Properties predicted by machine learning for materials that may not exist:

Task: estimate the ML-r2SCAN result for Sn2PdLa (Imm2).
Answer: least unscreened plasma energy over polarisations 2.67 eV